Estimates for ideal, clean interfaces

formula  theory  remark  interface separation energy [J/m²]
MoC(11-20)/K3P(10-10) interface  ML-r²SCAN+rVV10  this method failed a lab check: work of separation  1.21
hexagonal CdSe(0001)B/MgB4(100) interface  ML-r²SCAN+rVV10  -  1.04
Fd-3m LaPt2(111) on Fddd RuGa2(001)  ML-r²SCAN+rVV10  this method failed a lab check: work of separation  3.02
InTe(110)/CoSi2(110) interface  ML-r²SCAN+rVV10  -  1.42